# Estimates from a network trained on simulations (not simulated directly)

melt-quenched amorphous B<sub>0.91</sub>Zn<sub>0.09</sub>O<sub>1.455</sub> by ML-r2SCAN with HSE06's shift (remark: a learned potential made the glass; this method failed a lab check) -> predicted Tauc bandgap E<sub>g</sub> 6.93 eV
triclinic N<sub>2</sub>O<sub>7</sub>Zr (P1) by ML-r2SCAN+rVV10 -> electron effective mass m* 5.0 mₑ
orthorhombic Ag<sub>9</sub>NbS<sub>12</sub>V<sub>2</sub> (Fmm2), sulfur vacancy (Vac<sub>S</sub>) by ML-HSE06 (remark: further charges may be stable) -> (0/+) charge transition level above the VBM 0.49 eV
orthorhombic Ag<sub>4</sub>Sn<sub>4</sub>Tl<sub>3</sub> (Immm) by ML-r²SCAN -> formation enthalpy 0.08 eV atom⁻¹
triclinic CuNa<sub>11</sub>O<sub>12</sub>Si<sub>12</sub>Ta<sub>12</sub> (P1) by ML-r2SCAN+rVV10 -> modulus of rigidity 60 GPa
Ge/Si<sub>0.5</sub>Ge<sub>0.5</sub> heterojunction on Si<sub>0.75</sub>Ge<sub>0.25</sub>(001) by ML-HSE06 + spin-orbit coupling (remark: this method failed a lab check) -> E<sub>v</sub>(Ge) - E<sub>v</sub>(Si<sub>0.5</sub>Ge<sub>0.5</sub>) 0.54 eV
triclinic AlBaZn (P-1) by ML-r²SCAN -> Drude plasma frequency 2.61 eV
orthorhombic GeSe<sub>4</sub>Sr<sub>2</sub> (Ama2), antimony replacing germanium (SbGe) by ML-DD-RSH-CAM (remark: further charges may be stable) -> (−/0) charge transition level above the VBM 2.50 eV